Approximate values: calculated results with some random noise added.

Approximate hybrid DFT (HSE06) puts the binding energy Eb (energy cost of separating the pair) for neutral pair from neutral constituents for Li on Zn's site next to a vacancy of O in InGaZnO4 (P2/m, an ordered alloy) at about 2.4 eV.
Next is the Al0.5Ga0.5As/GaAs(001) heterojunction with an interfacial Se_As defect (1.56×10¹⁴ per cm²), where approximate DFT (r2SCAN) puts the E_seg (relative to bulk Al0.5Ga0.5As) at 0.09 eV.
The approximate hybrid DFT (HSE06) data give the binding energy Eb (energy cost of separating the pair) for neutral pair from neutral constituents for the (Y_Ti–Y_Ti) defect complex in anatase (TiO2) as 0.47 eV.
Property: binding energy Eb (energy cost of separating the pair) for neutral pair from neutral constituents; system: the (Ge_Zr–Cl_O) defect complex in monoclinic ZrO2 (P21/c, #14); approximate hybrid DFT (HSE06) value: about 2.14 eV.
